crystal & symmetry & theory & below-bandgap Fresnel reflectance \\
\hline
hexagonal InMnY₃S₇ & P6₃ & ML-DFT-HSE06 & 0.184 \\